Compound & Space group & System & Functional & Remark & Result \\
\hline
cubic Laves phase YNi$_{2}$(111)/hexagonal molybdenum ditelluride (0001), lattice match 2 & - & - & ML-r2SCAN+rVV10 & this method failed a lab check & work of separation 1.38 J/m² \\
ZrIrCo4 & Pmma & - & ML-r²SCAN & - & predicted band gap 0.00 eV \\
Ni$_{2}$AlGe$_{3}$ & P$\bar{4}$m2 & (111)-oriented surface & an ML model of the study of adsorption in HSE06 (starting from r2SCAN's structures) & - & adsorption energy of H by HSE06 -0.17 eV \\
Cs2ZnO2 & Ibam & (100) surface & ML-r2SCAN+rVV10 & - & surface energy 0.31 J/m² \\
amorphous nickel-tantalum-iron-zirconium (36 at.% Ni, 30 at.% Ta, 25 at.% Fe and 9 at.% Zr) & - & - & ML-r²SCAN & a learned potential made the glass; the modulus is about 15% above a fully relaxed glass's & Young's modulus 130 GPa \\
MnCo$_{2}$B$_{8}$S$_{4}$ & R$\bar{3}$ & point defect V$_{Co}^{0}$, Co-rich chemical potentials & ML-r²SCAN & - & defect formation energy 2.06 eV \\
BaSr4Ti8Sn3O24 & Pmm2 & - & ML-SCAN & - & energy of formation -3.09 eV per atom \\
C$_{15}$H$_{15}$N$_{3}$O$_{5}$Ba & Amm2 & - & ML-r2SCAN+rVV10 & - & hole mass 6.9 m_e \\
Ag2MgGeO4 & I-4 & Ga on Mg's site & ML-DD-RSH-CAM & further charges may be stable & transition level above valence band (+1/0) 3.23 eV \\
monolayer antimonene on TiSe2 & - & - & ML-r2SCAN+rVV10 with HSE06 band edges & this method failed a lab check & electron barrier 1.59 eV \\
amorphous boron-carbon (24 at.% B and 76 at.% C, density 2.391 g/cm³) & - & - & ML-r2SCAN+rVV10 & a learned potential made the glass & formation energy 0.50 eV/atom \\
Nb$_{2}$Al$_{2}$SiSnO$_{12}$ & R$\bar{3}$ & - & ML-r²SCAN & - & electronic permittivity by r2SCAN 4.56 \\
palladium(111) in contact with TiAl-terminated Ti$_{3}$AlN(111) & - & - & ML-r2SCAN+rVV10 & this method failed a lab check & work of separation 5.52 J/m² \\
Ba$_{2}$YGaTe$_{5}$ & Cmc2$_{1}$ & point defect Cu$_{Ga}$, growth conditions giving the lowest defect formation energy & ML-r2SCAN+rVV10 with HSE06 band edges & further charges may be stable & formation energy with Fermi level in mid gap 0.56 eV \\
Si$_{0.46875}$Ge$_{0.53125}$–Si$_{0.75}$Ge$_{0.25}$ heterointerface (substrate: Si(001)) & - & - & ML-HSE06 + SOC & this method failed a lab check & hole barrier from the first layer into the second 0.29 eV \\
Tm$_{16}$Ge$_{12}$Te$_{3}$S$_{9}$ & Pmmm & - & ML-r²SCAN & 4f levels left out & predicted band gap 0.00 eV \\